According to ML-r2SCAN+rVV10 with HSE06 band edges, a cubic ZnTe (110)/tetragonal BaWO4 (001) stack has a VBO (ZnTe relative to BaWO4) of 3.42 eV.

At the ML-r2SCAN+rVV10 with HSE06 band edges level, a chalcopyrite CaGeN2 (100)/monoclinic ScAl3N4 (010) [wurtzite (11-20)] stack shows a VBO (CaGeN2 relative to ScAl3N4) of 0.53 eV.

At the ML-r2SCAN+rVV10 with HSE06 band edges level, a tetragonal CdZnTe2 (112) [zincblende (110)]/tetragonal CdZnTe2 (100) [zincblende (110)] stack shows a VBO (film relative to the substrate) of 0.00 eV.

At the ML-r2SCAN+rVV10 with HSE06 band edges level, a cubic Si (100)/rhombohedral Al2O3 (01-12) stack, fit 2 shows a VBO (Si relative to Al2O3) of 4.69 eV.

At the ML-r2SCAN+rVV10 with HSE06 band edges level, a hexagonal CdSe (10-10)/tetragonal AgInS2 (101) stack shows a VBO (CdSe relative to AgInS2) of -0.01 eV.

At the ML-r2SCAN+rVV10 with HSE06 band edges level, a cubic LiCl (100)/tetragonal CuGaSe2 (101) stack shows a VBO (LiCl relative to CuGaSe2) of -2.89 eV.

According to ML-r2SCAN+rVV10 with HSE06 band edges, a trigonal Pr2O2Se (0001)/tetragonal PbTiO3 (100) stack (remark: 4f levels left out) has a VBO (Pr2O2Se relative to PbTiO3) of 0.89 eV.

According to ML-r2SCAN+rVV10 with HSE06 band edges, an α-Li2O (111)/high-temperature BaGeO3 (001) stack has a VBO (Li2O relative to BaGeO3) of 1.76 eV.